Neural-network predictions for possibly hypothetical materials:

- CaZnMnN2 (P3m1), Mn vacancy defect: ML-r²SCAN with HSE06 band edges (remark: further charges may be stable) transition level above valence band (+1/0) 0.49 eV
- Sr3Al2S6 (C2/c), Al on the S site: ML-r²SCAN with HSE06 band edges (remark: further charges may be stable) transition level above valence band (+1/0) 2.21 eV
- GaAl3O6 (P-1), Si on Ga's site: ML-HSE06 (remark: further charges may be stable) transition level above valence band (+1/0) 5.60 eV
- CuV2O6 (C2/m), H interstitial: ML-HSE06 (remark: further charges may be stable) transition level above valence band (+1/0) 1.88 eV
- Y2Se3O12 (Pbcn), vanadium dopant on an Y site: ML-HSE06 (remark: further charges may be stable) transition level above valence band (+1/0) 2.19 eV
- AgGaSe2 (I-42d), Ho on Ag's site: ML-r²SCAN with HSE06 band edges (remark: further charges may be stable; 4f levels left out) transition level above valence band (+1/0) 1.37 eV
- In3AsSe3 (Cm), I on Se's site: ML-DD-RSH-CAM (remark: further charges may be stable) transition level above valence band (+1/0) 1.15 eV
- CdGeAs2 (I-42d), N dopant on a Ge site: ML-r²SCAN+rVV10 with HSE06 band edges (remark: further charges may be stable) transition level above valence band (+1/0) 0.42 eV